# Surrogate-model predictions for materials that may not exist (not first-principles results)

ML-r2SCAN+rVV10 shifted to the HSE06 gap gives Al2As4GeZn [I4/m] a direct absorption at 589 nm of 3 per μm. ML-r2SCAN+rVV10 shifted to the HSE06 gap gives Cs2In2S6Sn [C2] a direct absorption at 589 nm of 0 per μm. ML-r2SCAN shifted to the HSE06 gap gives BiLiO4Pt2 [P4/nmm] a direct absorption at 589 nm of 1 per μm. ML-r2SCAN+rVV10 shifted to the HSE06 gap gives Tl3TaSe4 (thallium tantalum selenide) [I-43m] a direct absorption at 589 nm of 0 per μm. ML-r2SCAN shifted to the HSE06 gap gives SiSnSr4 [R-3m] a direct absorption at 589 nm of 26 per μm. ML-r2SCAN shifted to the HSE06 gap gives Mn5NaS8 [P1] a direct absorption at 589 nm of 25 per μm. ML-r2SCAN+rVV10 shifted to the HSE06 gap gives Ba2SrAs2 [P-3m1] a direct absorption at 589 nm of 14 per μm. ML-r2SCAN shifted to the HSE06 gap + SOC gives Ca3Al2In4Se6S6 [P212121] a direct absorption at 589 nm of 0 per μm. ML-r2SCAN shifted to the HSE06 gap predicts that LiSiTe2 [P2/m] has a direct absorption at 589 nm of 2 per μm. ML-r2SCAN+rVV10 shifted to the HSE06 gap predicts that KLiS [Cmcm] has a direct absorption at 589 nm of 0 per μm. ML-r2SCAN+rVV10 shifted to the HSE06 gap predicts that AuBr4CsF4K2Rb2 [P-1] has a direct absorption at 589 nm of 0 per μm. ML-r2SCAN+rVV10 shifted to the HSE06 gap predicts that VOF3 [Cmc21] has a direct absorption at 589 nm of 0 per μm. ML-r2SCAN shifted to the HSE06 gap gives LaVO4 (lanthanum vanadate) [Cmcm] a direct absorption at 589 nm of 0 per μm. ML-r2SCAN shifted to the HSE06 gap gives Ir2K6O9 [Cmcm] a direct absorption at 589 nm of 1 per μm. ML-r2SCAN shifted to the HSE06 gap gives Hg3Lu4O12Ti2 [Cmc2_1] a direct absorption at 589 nm of 0 per μm. ML-r2SCAN shifted to the HSE06 gap predicts that NbO6SrV [C2/m] has a direct absorption at 589 nm of 0 per μm.